To the reader: each result here is what a machine-learned model estimates the named functional would give, not a calculation or measurement. Some random noise has been added.

For a layer of Rh(001) on a substrate of CaF2(111) (fluorite structure) with 2.0e14 atoms/cm² of Cl sandwiched between them (remark: this method failed a lab check: a work of adhesion's change between two substrates), the relaxed separation work (lower of the values for leaving the impurity on the film or on the substrate) expected from ML-estimated r2SCAN+rVV10 is 0.3 J/m2.
Turning to LiGaO2(010) (β-NaFeO2 structure) coated with Ni(001), with H at an areal density of 11.2 nm^-2 at the boundary (remark: not checked against measurements), the ML-estimated r2SCAN relaxed separation energy per unit area amounts to 1.0 J/m2.
This section concerns the In(101)/anti-anatase-type Mo2N(100) stack with B at 0.86 monolayer coverage between the layers (remark: this method has passed no lab check, and failed one on pairs that react), whose relaxed interfacial work of separation in ML-estimated r2SCAN+rVV10 is 1.5 J/m².
If you need the relaxed separation energy per unit area for the interface between Ni(001) and rutile-type RuO2(110) containing Al impurities at 1.3e15 cm⁻² (remark: this method has passed no lab check, and failed one on pairs that react), ML-estimated r2SCAN+rVV10 gives 4.0 J/m2.
The ML-estimated r2SCAN result for the relaxed work of separation of the NiAl(110)-on-Li2O(110) (antifluorite structure) interface carrying N at a dose of 9.1e14 cm^-2 (remark: not checked against measurements) is 1.51 J/m².
Based on ML-estimated r2SCAN+rVV10, the work of separation (relaxed separated slabs minus the joined interface, per unit area, with the impurity on its preferred side) for Ni(111) deposited over 10.8 F atoms per square nanometre on N-ended Ta2N(11-21) (ε-Fe2N structure) (remark: this method has passed no lab check, and failed one on pairs that react) is estimated at 0.6 J/m².
At the ML-estimated r2SCAN+rVV10 level, the film-substrate work of separation (including relaxation, with the impurity remaining on the surface where it is more stable) for the CuAu(101)/tetragonal zirconia-type ZrO2(001) interface after the addition of H at a dose of 8.5e14 cm^-2 (remark: this method failed a lab check: a work of adhesion's change between two substrates) is 0.9 J/m².
If ML-estimated r2SCAN is used for the Cr(110)/ZrO2(111) (baddeleyite structure) boundary decorated with an amount of H equivalent to 0.25 ML (remark: not checked against measurements), the resulting work of separation after relaxation is about 1.7 J/m².
Density functional theory with ML-estimated r2SCAN puts the interfacial work of separation for the W(110)-on-rock salt-type HfC(001) interface carrying 7.0 atoms/nm² of S (remark: not checked against measurements) at 0.5 J/m2.
The relaxed adhesion energy (work per area to split the interface, minimized over which surface keeps the impurity) for RuAl(110)/LaAlO3(10-14) (rhombohedral perovskite structure) with a sheet density of 1.1e15 N atoms per cm² between film and substrate (remark: not checked against measurements), according to ML-estimated r2SCAN, is 0.84 J/m².
System: the Rh(111)/Ni2B(101) (CuAl2 structure) interface with an amount of Cr equivalent to 3/4 ML (remark: this method has passed no lab check, and failed one on pairs that react); functional: ML-estimated r2SCAN+rVV10; relaxed interfacial work of separation: 5.0 J/m².
The interfacial work of separation that ML-estimated r2SCAN assigns to the TiN(001)/RuSi(110) (caesium chloride structure) junction incorporating a sheet density of 7.4e14 N atoms per cm² (remark: not checked against measurements) is 1.20 J/m².
The ML-estimated r2SCAN data give the relaxed separation energy per unit area for an overlayer of Cr(110) on VSi-ended V3Si(001) (A15 structure) with an amount of N equivalent to 1.17 ML at the buried interface (remark: not checked against measurements) as 3.5 J/m².
Result for a film of Nb(110) on TiAl-ended antiperovskite-type Ti3AlC(111) with B at an areal density of 4.4 nm^-2 at the interface (remark: not checked against measurements), ML-estimated r2SCAN level, relaxed separation work (lower of the values for leaving the impurity on the film or on the substrate): 4.6 J/m2.
Note on FeB-type HfSi(111) covered first with 6.2e14 B atoms per square centimetre and then with TiN(001) (remark: not checked against measurements): relaxed separation work (lower of the values for leaving the impurity on the film or on the substrate) with ML-estimated r2SCAN is 1.9 J/m².
Checked the ML-estimated r2SCAN+rVV10 film-substrate work of separation (including relaxation, with the impurity remaining on the surface where it is more stable) for Ni(111)/ZrO2(100) (polar orthorhombic hafnia structure) with Al at 10.4 atoms per nm² between film and substrate (remark: this method failed a lab check: a work of adhesion's change between two substrates) and got about 2.0 J/m2.
